Values estimated by a neural network (not first-principles results):

| Crystal | Symmetry | Case | Functional | Remark | Result |
|---|---|---|---|---|---|
| Sn$_{16}$O$_{31}$ | Fmm2 | Sn antisite on the O site, at the chemical potential limit most favorable to the defect | ML-r2SCAN with HSE06 band edges | further charges may be stable | formation energy (E$_F$ = E$_g$/2) 1.9 eV |
| melt-quenched amorphous Hf<sub>31.8</sub>Nb<sub>1.3</sub>O<sub>66.9</sub> | - | - | ML-r2SCAN with HSE06's shift | a learned potential made the glass; this method failed a lab check | predicted E$_{Tauc}$ 4.8 eV |
| ScPd$_3$ (111)/HfSe$_3$ (001) | - | - | ML-r2SCAN+rVV10 with HSE06 band edges | this method failed a lab check | Schottky barrier height for electrons 0.1 eV |
| SiScO$_x$ glass (Si:Sc = 89:11) | - | - | ML-r2SCAN+rVV10 | a learned potential made the glass | material density 2.3 g/cm³ |
| junction between KTaO$_3$ and Sr$_{0.5}$Pb$_{0.5}$Zr$_{0.25}$Ti$_{0.75}$O$_3$, strained to SrHf$_{0.5}$Ti$_{0.5}$O$_3$ (001) | - | - | an ML model of a dielectric-dependent hybrid + spin-orbit coupling | this method failed a lab check | band offset VBM(first layer) − VBM(second layer) -0.9 eV |
| TbNi2Rh3 | P6/mmm | - | ML-r2SCAN meta-GGA | - | compression modulus 190 GPa |
| Sc3MgCd4 | P4/mmm | (101) surface | ML-r2SCAN meta-GGA | - | surface energy per unit area 1.2 J/m² |
| Be$_{31}$NiO$_{32}$ | Fmm2 | 300 K | ML-r2SCAN meta-GGA | - | lattice contribution to thermal conductivity in the isotopically pure limit 71 W/mK |
| CuRhSnSe$_4$ | Imma | - | ML-r2SCAN meta-GGA | - | ion-clamped dielectric constant 15 |
| Ra$_2$AgScO$_4$ | P4/mmm | - | ML-r2SCAN meta-GGA | - | electron band mass 0.8 m_e |
| Ba$_7$BiTe$_5$ | P$\bar{3}$m1 | - | ML-r2SCAN+rVV10 | - | rigidity modulus 14 GPa |
| Sb (01$\bar{1}$2)–WSe$_2$ monolayer interface | - | - | ML-r2SCAN+rVV10 with HSE06 band edges | this method failed a lab check | Schottky barrier height for electrons 0.8 eV |
| Si$_{0.422}$C$_{0.181}$N$_{0.398}$:H glass (17 at.% H, 2.658 g/cm3) | - | - | ML-r2SCAN+rVV10 | a learned potential made the glass | ΔE$_{form}$ -0.6 eV per atom |
| Ba$_{15}$ZnO$_4$F$_{24}$ | Cm | - | ML-HSE06, on the structure from r2SCAN0 | - | ion-clamped dielectric constant from the HSE06 hybrid functional 2.4 |
| Cs$_4$Se$_3$ | Pnnm | 300 K | ML-r2SCAN+rVV10 | - | lattice contribution to thermal conductivity in the isotopically pure limit 0.4 W/mK |
| Sc$_3$Mn$_3$GeB$_7$ | R$\bar{3}$m | - | ML-r2SCAN meta-GGA | - | plasma energy ħω_p 2.1 eV |
| ScInSe$_2$ | R3m | C replacing Se | ML-HSE06 hybrid DFT | further charges may be stable | acceptor ionization energy (0/-) 0.0 eV |
| Tl$_4$InGa$_3$Cl$_{24}$ | Pna2$_1$ | (1 0 0)-oriented surface | ML-r2SCAN+rVV10 | - | ionisation energy 7.9 eV |
| orthorhombic Fe$_2$W$_3$O$_{12}$ | - | Fe antisite on the W site | ML-r2SCAN with HSE06 band edges | further charges may be stable | acceptor ionization energy (0/-) 1.9 eV |
| Ag$_2$CuCoF$_6$ | P2$_1$/c | - | ML-r2SCAN+U | - | heat of formation -1.7 eV per atom |
| Ir3Se4 | P63/m | Se migration by the vacancy mechanism, path: the easiest | ML-r2SCAN on a learned potential's paths | - | migration energy barrier 2.1 eV |
| Hf$_4$SnC$_2$ | Cmcm | (1 3 0)-oriented surface | ML-RPBE | - | E$_{ads}$(C) from RPBE 1.3 eV |
| LiCa$_4$GaAs$_4$ | Cm | - | ML-r2SCAN meta-GGA | - | rigidity modulus 29 GPa |
| junction between InAlP (In content 56.25%) and CdS, strained to GaAs (001) | - | - | ML-HSE06 + spin-orbit coupling | this method failed a lab check | band offset CBM(second layer) − CBM(first layer) -0.9 eV |
| Hf$_2$NbFe | Fm$\bar{3}$m | (1 1 0)-oriented surface | ML-r2SCAN meta-GGA | - | surface energy per unit area 1.9 J/m² |
| In$_{0.39}$Mg$_{0.38}$Nb$_{0.23}$O$_x$ glass | - | - | ML-r2SCAN+rVV10 | a learned potential made the glass | ΔE$_{form}$ -2.5 eV per atom |
| Si$_{0.49}$Zr$_{0.21}$La$_{0.16}$Hf$_{0.14}$O$_x$ glass | - | - | ML-r2SCAN meta-GGA | a learned potential made the glass | static dielectric constant 12 |
| Ti-terminated TiB$_2$ (0001)–Co (0001) interface | - | - | ML-r2SCAN+rVV10 | this method failed a lab check | work of separation 5.2 J/m² |
| junction between CdS and HgMgS (Hg content 12.5%), strained to InP (110) | - | - | ML-HSE06 + spin-orbit coupling | this method failed a lab check | band offset VBM(first layer) − VBM(second layer) 0.4 eV |
| V (110)/ZnCO$_3$ (10$\bar{1}$4) | - | - | ML-r2SCAN+rVV10 with HSE06 band edges | this method failed a lab check | Schottky barrier height for electrons 1.9 eV |
| PrOI (001) on a MnO$_2$ (100) substrate | - | - | ML-r2SCAN+rVV10 with HSE06 band edges | 4f levels left out | band offset VBM(film) − VBM(substrate) 1.0 eV |
| La$_2$YC$_6$ | C2/m | vacancy-mediated C self-diffusion, path: the easiest | ML-r2SCAN on a learned potential's paths | - | migration energy barrier 1.4 eV |